| compound | functional | remark | static relative permittivity |
|---|---|---|---|
| amorphous 40.8Ta₂O₅–45.1HfO₂–14.1ZrO₂ (mol%) | ML-r2SCAN meta-GGA | a learned potential made the glass | 18.8 |
| amorphous 96.9SnO₂–3.1Nb₂O₅ (mol%) | ML-r2SCAN meta-GGA | a learned potential made the glass | 15.1 |
| amorphous Si₉₂N₈ (density 2.263 g/cm³) | ML-r2SCAN meta-GGA | a learned potential made the glass | 16.2 |
| amorphous Hf30Sc27In22Nb21 oxide | ML-r2SCAN meta-GGA | a learned potential made the glass | 20.2 |
| amorphous 43.4La₂O₃–20.5Sc₂O₃–36.1TiO₂ (mol%) | ML-r2SCAN meta-GGA | a learned potential made the glass | 23.9 |
| amorphous 93ZrO₂–7Y₂O₃ (mol%) | ML-r2SCAN meta-GGA | a learned potential made the glass | 23.5 |
| amorphous Cr67P26Al7 oxide | ML-r2SCAN meta-GGA | a learned potential made the glass | 9.3 |
| amorphous Ge₀.₅₂Hf₀.₃₉Ca₀.₀₉O₁.₆₃₇N₀.₁₈₂ | ML-r2SCAN meta-GGA | a learned potential made the glass | 12.7 |
| amorphous 23Nb₂O₅–36.5ZrO₂–28.4TiO₂–12.2La₂O₃ (mol%) | ML-r2SCAN meta-GGA | a learned potential made the glass | 24.7 |
| amorphous 76.5HfO₂–14.2Al₂O₃–6.2Sc₂O₃–3.1Ta₂O₅ (mol%) | ML-r2SCAN meta-GGA | a learned potential made the glass | 17.2 |
| amorphous 74.7WO₃–9.9Ta₂O₅–15.4ZnO (mol%) | ML-r2SCAN meta-GGA | a learned potential made the glass | 11.8 |
| amorphous 58Ta₂O₅–36Ga₂O₃–6Al₂O₃ (mol%) | ML-r2SCAN meta-GGA | a learned potential made the glass | 13.8 |
| amorphous 78MgO–22Ga₂O₃ (mol%) | ML-r2SCAN meta-GGA | a learned potential made the glass | 10.7 |
| amorphous Si₀.₅₇B₀.₃₇Al₀.₀₆O₀.₉₄₉N₀.₅₅₇ | ML-r2SCAN meta-GGA | a learned potential made the glass | 5.00 |
| amorphous H₄₇C₃₀Mg₁₅La₈ (density 2.336 g/cm³) | ML-r2SCAN meta-GGA | a learned potential made the glass | 12.3 |
| amorphous Al₀.₉₅Y₀.₀₅O₀.₉₁₃N₀.₃₉₁ | ML-r2SCAN meta-GGA | a learned potential made the glass | 9.7 |
| amorphous Si77B20Ca3 oxide | ML-r2SCAN meta-GGA | a learned potential made the glass | 3.97 |
| amorphous 52.3In₂O₃–29.7ZnO–14.1SiO₂–3.9Ga₂O₃ (mol%) | ML-r2SCAN meta-GGA | a learned potential made the glass | 14.4 |
| amorphous Ge₁₅Sb₁₆S₆₉ | ML-r2SCAN meta-GGA | a learned potential made the glass | 9.9 |
| amorphous La38P35Mg27 oxide | ML-r2SCAN meta-GGA | a learned potential made the glass | 13.2 |
| amorphous 46SiO₂–42ZnO–12TiO₂ (mol%) | ML-r2SCAN meta-GGA | a learned potential made the glass | 8.4 |
| amorphous 80HfO₂–20SiO₂ (mol%) | ML-r2SCAN meta-GGA | a learned potential made the glass | 15.1 |
| amorphous 82.4TiO₂–11.8Nb₂O₅–5.9Bi₂O₃ (mol%) | ML-r2SCAN meta-GGA | a learned potential made the glass | 31.3 |
| amorphous C55B31N14 at 3.587 g/cm³ | ML-r2SCAN meta-GGA | a learned potential made the glass | 11.0 |